Machine-learning estimates, not calculations

ML-estimated r2SCAN+rVV10 predicts that the interface between K (110) and KCl (110) (rock salt type) (remark: this method failed a lab check: a work of adhesion's change between two substrates) has a work of separation of 0.32 J/m².
ML-estimated r2SCAN+rVV10 predicts that F-43m CdSe (100) on top of I4/mmm Bi2O2Se (101) has a work of separation of 0.75 J/m².
ML-estimated r2SCAN+rVV10 gives P3121 Se (10-10) on top of I41/a SrAu2O4 (110) a work of separation of 1.73 J/m².
ML-estimated r2SCAN+rVV10 gives R-3c Ni3C (01-12) on top of Pnma PbBr2 (100) (remark: this method failed a lab check: work of separation) a work of separation of 1.11 J/m².
ML-estimated r2SCAN+rVV10 predicts that Fd-3m HfMo2(110) on Fm-3m YH2(110) has a work of separation of 2.92 J/m².
ML-estimated r2SCAN+rVV10 predicts that P6/mmm LaGa2 (0001) on top of P4/nmm ZrS (001) has a work of separation of 1.55 J/m².
ML-estimated r2SCAN+rVV10 gives Pm-3n V3Ge(100) on Im-3m V(110) a work of separation of 4.79 J/m².
ML-estimated r2SCAN+rVV10 predicts that Pnma SnSe (100) on top of Fddd Sc2S3 (001) has a work of separation of 0.49 J/m².
ML-estimated r2SCAN+rVV10 gives I4/mcm Ba3SiO5 (112) on top of P4/nmm Ba2OTe (001) a work of separation of 0.35 J/m².
ML-estimated r2SCAN+rVV10 predicts that I41md TaAs (103) on top of R-3m KLaTe2 (10-14) (remark: this method failed a lab check: work of separation) has a work of separation of 0.5 J/m².
ML-estimated r2SCAN+rVV10 gives P63/mmc Ru (0001) on top of P63/mmc MoSe2 (0001) (remark: this method failed a lab check: work of separation) a work of separation of 1.49 J/m².
ML-estimated r2SCAN+rVV10 gives Pa-3 RuSe2 (100) on top of P4/nmm BiOCl (001) a work of separation of 0.32 J/m².
ML-estimated r2SCAN+rVV10 gives Pm-3m CsPbF3 (100) on top of Pnma ThS2 (011) a work of separation of 0.78 J/m².
ML-estimated r2SCAN+rVV10 predicts that Pm-3m Fe4N (110) on top of Fddd Sc2S3 (001) (remark: this method failed a lab check: work of separation) has a work of separation of 1.9 J/m².
ML-estimated r2SCAN+rVV10 predicts that I4/mmm TaNi2(110) on P4/mbm Nb3B2(100) has a work of separation of 4.96 J/m².
ML-estimated r2SCAN+rVV10 predicts that Pnma YScO3 (100) on top of Fm-3m Rb2Se (110) has a work of separation of 0.92 J/m².
ML-estimated r2SCAN+rVV10 gives R-3m KSmS2 (0001) on top of P-3m1 TiS2 (0001) a work of separation of 0.39 J/m².
ML-estimated r2SCAN+rVV10 predicts that Fd-3m Bi2Ir2O7 (100) on top of I4/mmm TiGa3 (001) has a work of separation of 2.86 J/m².
ML-estimated r2SCAN+rVV10 gives P63/mmc Ta3AlC2 (0001) on top of P63/mmc PdTe (0001) a work of separation of 3.45 J/m².
ML-estimated r2SCAN+rVV10 gives R-3c Ni3C (10-14) on top of P6/mmm TaB2 (0001) a work of separation of 4.94 J/m².
ML-estimated r2SCAN+rVV10 predicts that P42/m PdS (110) on top of P21/m TiS3 (10-1) has a work of separation of 0.64 J/m².
ML-estimated r2SCAN+rVV10 predicts that P-6m2 TaN (11-20) on top of Fm-3m VH2 (110) has a work of separation of 3.16 J/m².
ML-estimated r2SCAN+rVV10 gives Fm-3m Pt (110) on top of P-4m2 AlInAs2 (112) [zincblende (110)] (remark: this method failed a lab check: work of separation) a work of separation of 3.14 J/m².
ML-estimated r2SCAN+rVV10 predicts that P4/mmm TiAl (110) on top of P6/mmm ScB2 (10-11) has a work of separation of 3.16 J/m².
ML-estimated r2SCAN+rVV10 predicts that P4/mmm MnPd (101) on top of Im-3m Cr (110) has a work of separation of 3.5 J/m².
ML-estimated r2SCAN+rVV10 predicts that P63/mmc Ti2InN (0001) on top of R-3m B6P (01-12) (remark: this method failed a lab check: work of separation) has a work of separation of 5.34 J/m².
ML-estimated r2SCAN+rVV10 predicts that the interface between La (111) and HfGeO4 (112) (scheelite type) (remark: this method failed a lab check: a work of adhesion's change between two substrates) has a work of separation of 2.84 J/m².
ML-estimated r2SCAN+rVV10 gives I4/mmm HfH2(112) on F-43m CuI(110) (remark: this method failed a lab check: work of separation) a work of separation of 1.02 J/m².
ML-estimated r2SCAN+rVV10 predicts that C2/m Nb2Se (001) on top of Im-3m Li (100) has a work of separation of 1.2 J/m².
ML-estimated r2SCAN+rVV10 gives Im-3m Nb (111) on top of Fm-3m Th (111) a work of separation of 3.07 J/m².
ML-estimated r2SCAN+rVV10 gives I4/mmm In (110) on top of F-43m AlSb (110) (remark: this method failed a lab check: work of separation) a work of separation of 0.82 J/m².
ML-estimated r2SCAN+rVV10 predicts that P63/mmc Ta4AlC3 (0001) on top of Pnma GdScO3 (110) (remark: this method failed a lab check: work of separation) has a work of separation of 2.16 J/m².